# Machine-learning estimates for real and hypothetical materials

1. ZrOS (space group P213), (110) surface: ML-RPBE *CO adsorption energy ΔE from RPBE -0.42 eV